Predictions of a model fitted to DFT for possibly hypothetical materials.

With ML-r2SCAN + spin-orbit coupling, we obtain for (NF4)(N3) [Pmna] an α (VB spin splitting) of 0.000 eV Å.
Calculations on Ba3Ga2As4 [I-42m] with ML-r2SCAN + spin-orbit coupling yield an α (VB spin splitting) of 0.116 eV Å.
Calculations on Pb(XeF2)3(VF6)2 [C2/m] with ML-r2SCAN + spin-orbit coupling yield an α (VB spin splitting) of 0.000 eV Å.
With ML-r2SCAN + spin-orbit coupling, we obtain for KTlCa2Br6 [R3] an α (VB spin splitting) of 0.128 eV Å.
Calculations on Ag3TaSe2S2 [Pmn2_1] with ML-r2SCAN + spin-orbit coupling yield an α (VB spin splitting) of 0.161 eV Å.
With ML-r2SCAN + spin-orbit coupling, we obtain for C8H18ClNO2SZn [P-1] an α (VB spin splitting) of 0.000 eV Å.
With ML-r2SCAN + spin-orbit coupling, we obtain for SbPSe3 [Pnma] an α (VB spin splitting) of 0.000 eV Å.
With ML-r2SCAN + spin-orbit coupling, we obtain for C26H20N2O2Mn4 [P-1] an α (VB spin splitting) of 0.000 eV Å.
Calculations on Ba5As2O2 [C2/m] with ML-r2SCAN + spin-orbit coupling yield an α (VB spin splitting) of 0.000 eV Å.
With ML-r2SCAN + spin-orbit coupling, we obtain for CsSnGaAs2 [C2/m] an α (VB spin splitting) of 0.000 eV Å.
Calculations on C10H12IN5O3 [P2_1] with ML-r2SCAN + spin-orbit coupling yield an α (VB spin splitting) of 0.103 eV Å.
With ML-r2SCAN + spin-orbit coupling, we obtain for KLu3Cr2O8(OH)6 [R-3m] an α (VB spin splitting) of 0.000 eV Å.
With ML-r2SCAN + spin-orbit coupling, we obtain for ZnAl2SnO6 [P2_1/c] an α (VB spin splitting) of 0.000 eV Å.
With ML-r2SCAN + spin-orbit coupling, we obtain for C2H9Br2N5 [P2_1/c] an α (VB spin splitting) of 0.000 eV Å.
Calculations on Cs6CaBr7Cl [Cc] with ML-r2SCAN + spin-orbit coupling yield an α (VB spin splitting) of 0.084 eV Å.
Calculations on C10H16N6O4S [P-1] with ML-r2SCAN + spin-orbit coupling yield an α (VB spin splitting) of 0.000 eV Å.
Calculations on nickel metasilicate [R-3c] with ML-r2SCAN + spin-orbit coupling yield an α (VB spin splitting) of 0.000 eV Å.
Calculations on Ce(SbO4)F [Pnma] with ML-r2SCAN + spin-orbit coupling yield an α (VB spin splitting) of 0.000 eV Å.
With ML-r2SCAN + spin-orbit coupling, we obtain for Ca3Ga2Sb4 [C2/c] an α (VB spin splitting) of 0.000 eV Å.
Calculations on KNa2TlO3 [Pmmn] with ML-r2SCAN + spin-orbit coupling yield an α (VB spin splitting) of 0.000 eV Å.
Calculations on CsPaH14 [P1] with ML-r2SCAN + spin-orbit coupling yield an α (VB spin splitting) of 0.125 eV Å.
With ML-r2SCAN + spin-orbit coupling, we obtain for Cs2KGaAs2 [Ibam] an α (VB spin splitting) of 0.000 eV Å.
With ML-r2SCAN + spin-orbit coupling, we obtain for CsK2BCl6 [C2/c] an α (VB spin splitting) of 0.000 eV Å.
Calculations on KSO2 [P2/c] with ML-r2SCAN + spin-orbit coupling yield an α (VB spin splitting) of 0.000 eV Å.